Please note that all values here are machine-learned estimates of the indicated method's results, not actual calculations or measurements. Some random noise has been added.

Property: solute segregation energy (energy with the dopant at its preferred interface site less that with it in the semiconductor); system: an interstitial O atom placed at the Ti2Cu3-on-Si(001) interface (remark: an idealized interface); estimated DFT (r2SCAN) value: -0.7 eV.
The short answer is that the estimated DFT (r2SCAN) segregation energy for interstitial Hf at the buried interface of Mo3Ge-covered Ge(111) (remark: an idealized interface) is -2.6 eV.
The entry for the B interstitial at an interface site in the WN/Si(110) stack (remark: an idealized interface) records the estimated DFT (r2SCAN) interfacial segregation energy (energy at the preferred interface site, taking the semiconductor interior as zero) as -3.2 eV.
Density functional theory with estimated DFT (r2SCAN) puts the segregation energy (dopant energy at the best interface site minus that inside the semiconductor) for the VN/Si(001) heterointerface hosting an interstitial Hf atom (remark: an idealized interface) at -3.3 eV.
Here the segregation energy (minimum dopant energy over interface sites minus its energy within the semiconductor) for substitutional Se on the Si site in the interfacial region of a-Ta0.7Ga0.3O2.2/Si(001) (remark: an idealized interface; a learned potential made the glass) is given by estimated DFT (r2SCAN) as -0.7 eV.
For Se at a site normally held by Ge at the boundary between Ge(111) and a film of Os (hcp) (remark: an idealized interface), estimated DFT (r2SCAN) gives the dopant segregation energy (positive if the dopant prefers the semiconductor interior to every interface site) as -1.99 eV.
